# Neural-network predictions

With ML-r²SCAN, we obtain for Pr₂NbO₄(AsO₄) (space group I4̄m2) (T = 300 K) a median lifetime of heat-carrying phonons of 11.3 ps.

Calculations on Mg2BeAs2 (space group Cmc21) (at 300 K) with ML-r2SCAN+rVV10 yield a median lifetime of heat-carrying phonons of 6.0 ps.

With ML-r2SCAN+rVV10, we obtain for MnAl3Te4 (space group P63mc) (at 300 K) a median lifetime of heat-carrying phonons of 50 ps.

With ML-r²SCAN, we obtain for Ag₂SeO₃ (space group P3̄) (T = 300 K) a median lifetime of heat-carrying phonons of 2.31 ps.

Calculations on In₂CrPuO₈ (space group Cmmm) (T = 300 K) with ML-r²SCAN yield a median lifetime of heat-carrying phonons of 7.4 ps.

With ML-r2SCAN+U, we obtain for NiSi(BO₃)₂ (space group R3̄) (T = 300 K) a median lifetime of heat-carrying phonons of 9.5 ps.

Calculations on BaClF (space group P4/nmm) (T = 300 K) with ML-r2SCAN+rVV10 yield a median lifetime of heat-carrying phonons of 7.1 ps.

With ML-r²SCAN, we obtain for K₃Gd(CO₃)₃ (space group Ama2) (T = 300 K) a median lifetime of heat-carrying phonons of 2.23 ps.

With ML-r2SCAN+U, we obtain for Sr2ZnRhO6 (space group R-3) (at 300 K) a median lifetime of heat-carrying phonons of 0.96 ps.

With ML-r2SCAN+rVV10, we obtain for UAl₂Te₆ (space group C2/c) (T = 300 K) a median lifetime of heat-carrying phonons of 19.6 ps.

Calculations on RbKHg₂P₂ (space group P3̄m1) (T = 300 K) with ML-r2SCAN+rVV10 yield a median lifetime of heat-carrying phonons of 7.7 ps.

With ML-r2SCAN+U, we obtain for TlFeSbF6 (space group P1) (at 300 K) a median lifetime of heat-carrying phonons of 2.85 ps.